Compound; Space group; Case; Theory; Result
CuMg31Ti7PN32; P1; -; ML-r²SCANh; magnetic moment 0.001 μB/atom
Nb11V2PO35; C2; -; ML-r2SCAN; r2SCAN gap without the coupling 2.36 eV
Sr3Hg2In9; Immm; -; ML-r2SCAN; lowest plasma frequency 3.64 eV
YAgGa2; P4/mmm; -; ML-r2SCAN; states at the Fermi level 0.431 per eV per atom
InGa2N3; Cmc2_1; at a temperature of 300 K; ML-r2SCAN; median speed (heat carriers) 3.39 km/s
NbAsO5; Pnma; -; ML-r²SCAN + SOC; conduction spin splitting coefficient α 0.0000 eV Å
Ce2Rh7P4; Pmn21; -; ML-r2SCAN; sunlight absorbed by an opaque piece 44.9 %
Sr2KSbS5; Cmc2_1; -; ML-r²SCAN+rVV10 shifted to the HSE06 gap; onset of direct absorption at 10 per μm 2.72 eV
AcLa2Al3O9; C2/c; neutral V(Al) center, Al-rich limit; ML-r2SCAN; change of net moment 0.94 μB
Ba2Fe3O9; P2_1; -; ML-r²SCAN+U; isochoric specific heat at 298 K 0.463 J/(g K)
ScYCu17; R3m; -; ML-r2SCAN; Young's modulus 126 GPa
CuRu3Si2; P6/mmm; -; ML-r2SCAN; interband ε2 (1 eV) 35.7